Neural-network predictions for known or invented materials (not calculations).

At the ML-r2SCAN meta-GGA level, marcasite-type RuN2 shows a vibrational Helmholtz free energy at 100 K of 86.7 meV per atom.
According to ML-r2SCAN meta-GGA, monoclinic CoSrN3 [C2/m] has a vibrational Helmholtz free energy at 100 K of 73.8 meV per atom.